Surrogate-model predictions

Within ML-estimated r2SCAN+rVV10, PdS (110) (P42/m) grown on Ar (100) (Fm-3m) is found to have a W_sep of 0.14 J/m^2.
Within ML-estimated r2SCAN+rVV10, lithium niobate-structured LiTaO3 (11−20) covered by W (110) (remark: this method failed a lab check: a work of adhesion's change between two substrates) is found to have a W_sep of 2.14 J/m^2.
Nb2AlC (0001) (P63/mmc) grown on RbTmS2 (0001) (R-3m) was studied in ML-estimated r2SCAN+rVV10 (remark: this method failed a lab check: work of separation), where its W_sep equals 0.45 J/m^2.
Fm-3m ZrN(100) on P63/mmc TiSe(10-10) was studied in ML-estimated r2SCAN+rVV10, where its W_sep equals 0.93 J/m^2.
V-terminated A15-structured V3Si (001) covered by NiAl (110) was studied in ML-estimated r2SCAN+rVV10 (remark: this method has passed no lab check, and failed one on pairs that react), where its W_sep equals 3.23 J/m^2.
Er (0001) (P63/mmc) grown on Ni3Ge (110) (Pm-3m) was studied in ML-estimated r2SCAN+rVV10, where its W_sep equals 4.32 J/m^2.
InSb (110) (F-43m) grown on RbO (013) (Immm) was studied in ML-estimated r2SCAN+rVV10, where its W_sep equals 0.24 J/m^2.
HfSe3 (001) (P21/m) grown on CsICl2 (01-12) (R-3m) was studied in ML-estimated r2SCAN+rVV10, where its W_sep equals 0.18 J/m^2.
Within ML-estimated r2SCAN+rVV10, WSi2 (101) (I4/mmm) grown on Dy2O2Te (101) (I4/mmm) (remark: this method failed a lab check: work of separation) is found to have a W_sep of 1.24 J/m^2.
Within ML-estimated r2SCAN+rVV10, HoMg (100) (Pm-3m) grown on Nb5Ge3 (110) (I4/mcm) is found to have a W_sep of 3.17 J/m^2.
orthorhombic perovskite-structured YAlO3 (010) covered by Sr (001) was studied in ML-estimated r2SCAN+rVV10 (remark: this method failed a lab check: a work of adhesion's change between two substrates), where its W_sep equals 2.38 J/m^2.
Within ML-estimated r2SCAN+rVV10, GeTe (100) (Fm-3m) grown on ZnF2 (100) (P42/mnm) is found to have a W_sep of 0.32 J/m^2.
Within ML-estimated r2SCAN+rVV10, cubic perovskite-structured SrVO3 (110) covered by Cu3Au (111) (remark: this method has passed no lab check, and failed one on pairs that react) is found to have a W_sep of 0.98 J/m^2.
Within ML-estimated r2SCAN+rVV10, RbLuSe2 (0001) (R-3m) grown on MgO2H2 (0001) (P-3m1) is found to have a W_sep of 0.2 J/m^2.
Within ML-estimated r2SCAN+rVV10, Au (110) (Fm-3m) grown on BiI3 (01-12) (R-3) (remark: this method failed a lab check: work of separation) is found to have a W_sep of 0.81 J/m^2.
Within ML-estimated r2SCAN+rVV10, Ag (110) (Fm-3m) grown on BeTe (100) (F-43m) (remark: this method failed a lab check: work of separation) is found to have a W_sep of 1.15 J/m^2.